Estimated by a model fitted to DFT

crystal & theory & remark & result \\
\hline
fcc Ag (110)/tetragonal VNi$_{3}$ (101) interface & ML-predicted r2SCAN+rVV10 & - & work of interfacial separation 3.48 J/m² \\
I41/a SrZnF4(001) on F-43m ZnTe(100) & ML-predicted r2SCAN+rVV10 & - & work of interfacial separation 0.44 J/m² \\
Imma BaAg2(011) on Fm-3m ThSe(100) & ML-predicted r2SCAN+rVV10 & - & work of interfacial separation 0.81 J/m² \\
Y-terminated YB$_{2}$ (0001) with a Zn (0001) overlayer & ML-predicted r2SCAN+rVV10 & this method has passed no lab check, and failed one on pairs that react & work of separation (WoS) 1.98 J/m² \\
Pnnm NiSb2(010) on P42/mmc PtS(101) & ML-predicted r2SCAN+rVV10 & this method failed a lab check: work of separation & work of interfacial separation 1.08 J/m² \\
TaN (10$\bar{1}$0) (P$\bar{6}$2m)/trigonal SrSb$_{2}$O$_{6}$ (10$\bar{1}$1) interface & ML-predicted r2SCAN+rVV10 & this method failed a lab check: work of separation & work of interfacial separation 3.17 J/m² \\
hcp Os (0001)/trigonal GaAsO$_{4}$ (0001) interface & ML-predicted r2SCAN+rVV10 & this method failed a lab check: work of separation & work of interfacial separation 1.84 J/m² \\
Fm-3m SrS(100) on P4/nmm NdSF(001) & ML-predicted r2SCAN+rVV10 & - & work of interfacial separation 0.43 J/m² \\
hexagonal Tc (10$\bar{1}$0)/tetragonal AgAlSe$_{2}$ (110) interface & ML-predicted r2SCAN+rVV10 & this method failed a lab check: work of separation & work of interfacial separation 2.15 J/m² \\
hexagonal ZrB$_{2}$ (0001)/PbFCl-type NdSF (001) interface & ML-predicted r2SCAN+rVV10 & this method failed a lab check: work of separation & work of interfacial separation 2.48 J/m² \\
P63/mmc ZrNi3(0001) on P-3m1 La2O3(0001) & ML-predicted r2SCAN+rVV10 & this method failed a lab check: work of separation & work of interfacial separation 1.69 J/m² \\
cubic NdSe (100)/trigonal Te (10$\bar{1}$0) interface & ML-predicted r2SCAN+rVV10 & this method failed a lab check: work of separation & work of interfacial separation 1.11 J/m² \\